These calculated values have been blurred a little, so none is exact.

The approximate HSE result for the highest saddle-point energy for solute jumps of Sc migration by the vacancy mechanism in Al2O3 (R-3c, corundum, on Al's site, paired with a vacancy of Al, charge -3) is about 2.32 eV.
Estimated highest saddle-point energy for solute jumps for vacancy-assisted diffusion of substitutional indium on titanium sites in rutile titania (charge state -5) (remark: The guest and the vacancy have formal charges of one sign, so they may repel, and be kept together only by the definition) (approximate r²SCAN): 1.7 eV.
Going by approximate r²SCAN, the highest saddle-point energy for solute jumps for vacancy-assisted diffusion of substitutional beryllium on gallium sites in zinc-blende gallium(III) phosphide (charge state -4) (remark: The guest and the vacancy have formal charges of one sign, so they may repel, and be kept together only by the definition) should be about 2.2 eV.
Our approximate HSE estimate of the highest saddle-point energy for solute jumps for vacancy-assisted diffusion of substitutional boron on silicon sites in 3C-silicon carbide (charge state 0, unpaired electrons: 1) is 6.63 eV.
Approximate HSE highest saddle-point energy for solute jumps for O migration by the vacancy mechanism in AlN (P63mc, wurtzite, on N's site, paired with a vacancy of N, charge +2) (remark: The guest and the vacancy have formal charges of one sign, so they may repel, and be kept together only by the definition): 5.10 eV.
Here the highest saddle-point energy for solute jumps for vacancy-assisted diffusion of substitutional tin on carbon sites in diamond-cubic carbon (charge state -2) (remark: r2SCAN's barrier changed by -0.90 eV from the smaller supercell to the larger, so it may not be converged in the cell's size) is given by approximate HSE as about 10.13 eV.
The approximate r²SCAN value of the highest saddle-point energy for solute jumps for vacancy-assisted diffusion of substitutional zinc on gallium sites in β-gallium(III) oxide (charge state -4) (remark: The guest and the vacancy have formal charges of one sign, so they may repel, and be kept together only by the definition) is 0.90 eV.
Checked the approximate r²SCAN highest saddle-point energy for solute jumps for Fe migration by the vacancy mechanism in Y2O3 (Ia-3, bixbyite, on Y's site, paired with a vacancy of Y, charge -3, unpaired electrons: 5) and got about 2.28 eV.
We consider vacancy-assisted diffusion of substitutional palladium on tungsten sites in bcc tungsten, for which the approximate r²SCAN highest saddle-point energy for solute jumps is about 1.0 eV.
The approximate r²SCAN data give the highest saddle-point energy for solute jumps for vacancy-assisted diffusion of substitutional fluorine on oxygen sites in rhombohedral lithium tantalate (charge state +1) as 2.2 eV.
For vacancy-assisted diffusion of substitutional nitrogen on silicon sites in 3C-silicon carbide (charge state -1, unpaired electrons: 2), approximate HSE gives the highest saddle-point energy for solute jumps as about 6.16 eV.
Going by approximate r²SCAN, the highest saddle-point energy for solute jumps for Nb migration by the vacancy mechanism in Co (P63/mmc, hcp, on Co's site, paired with a vacancy of Co) should be about 0.48 eV.
The approximate r²SCAN result for the highest saddle-point energy for solute jumps of Mo migration by the vacancy mechanism in Co (P63/mmc, hcp, on Co's site, paired with a vacancy of Co) is 0.2 eV.
According to approximate r²SCAN, the highest saddle-point energy for solute jumps for P migration by the vacancy mechanism in Ge (Fd-3m, diamond-cubic, on Ge's site, paired with a vacancy of Ge, charge -1) (remark: At the lowest form or the saddle a carrier is only weakly bound, and spreads over much of the supercell) equals about 0.98 eV.
Result for vacancy-assisted diffusion of substitutional aluminum on tantalum sites in WC-type tantalum mononitride (remark: 2 of the search's elastic bands or relaxations gave no result, which could hide a lower path), approximate r²SCAN level, highest saddle-point energy for solute jumps: 1.4 eV.
The approximate r²SCAN number for the highest saddle-point energy for solute jumps of vacancy-assisted diffusion of substitutional zirconium on titanium sites in anatase titania (charge state -4) (remark: The r2SCAN search in 96 sites also met a path whose top is at only about 2.0 eV) is about 3.21 eV.
